Approximate values: calculated results with some random noise added.

Approximate r2SCAN (Ansatz, on a learned potential's structure, mesh ang: 32) ΔE_seg per defect for Rh Σ5(210) GB + Si_i (site 1) + Si_i (site 2): about -0.7 eV.
Density functional theory with approximate LDA (Quantum ESPRESSO, on a learned potential's structure) puts the ΔE_seg per defect for a (10-14) GB in Ru with C inserted in interstice 1 at about -1.36 eV.
Entry for the Mo Σ3(112) GB with interstitial O at site 1: approximate r2SCAN ΔE_seg per defect = about -1.90 eV.
The predicted ΔE_seg per defect for the C-decorated Σ3(112) boundary in Cu (interstitial position 1, 4× supercell), using approximate r2SCAN, is -0.8 eV.
Note that the approximate r2SCAN (VASP, on a learned potential's structure, mesh ang: 32) ΔE_seg per defect for a Σ5(310) copper grain boundary with co-segregated interstitial sulfur (site 1) and interstitial oxygen (site 2) is about -1.57 eV.
For the ΔE_seg per defect for a Σ9(221) grain boundary in Rh with Cl in hole 1 and Si in hole 2, the approximate LDA (Quantum ESPRESSO, on a learned potential's structure) value is about -1.72 eV.
Here the ΔE_seg per defect for a Σ3(111) grain boundary in Mo with S in hole 1 and S in hole 3 is given by approximate r2SCAN (VASP, on a learned potential's structure, cutoff ev: 450, mesh ang: 32, semicore: True) as -2.49 eV.
For a (11-24) grain boundary in Ru with O in hole 2, approximate r2SCAN gives the ΔE_seg per defect as about -1.8 eV.
[approximate r2SCAN] The ΔE_seg per defect for a Σ27(115) grain boundary in Ir with P at interstitial site 1 is -3.14 eV.
